Machine-learning estimates, not calculations

a Fe(110) coating on Sr-terminated orthorhombic perovskite-structured SrHfO3(010) was studied in estimated r2SCAN+rVV10 (remark: this method failed a lab check: a work of adhesion's change between two substrates), where its W_sep equals 1.5 J/m^2.
Within estimated r2SCAN+rVV10, a hexagonal ScB2(10-11)/orthorhombic FeAl6(100) stack is found to have a W_sep of 2.8 J/m^2.
Within estimated r2SCAN+rVV10, a hexagonal YGa2(0001)/tetragonal FePt(101) stack is found to have a W_sep of 3.3 J/m^2.
Within estimated r2SCAN+rVV10, P6422 TaSi2(0001) on P63/mmc Co(0001) is found to have a W_sep of 4.5 J/m^2.
Within estimated r2SCAN+rVV10, a cubic Ba3SnO(111)/fcc Ni(111) stack is found to have a W_sep of 2.5 J/m^2.
a cubic SrMg(110)/C15 YNi2(110) stack was studied in estimated r2SCAN+rVV10, where its W_sep equals 2.2 J/m^2.
a tetragonal Zr3Te(100)/hexagonal SrAg5(10-10) stack was studied in estimated r2SCAN+rVV10, where its W_sep equals 2 J/m^2.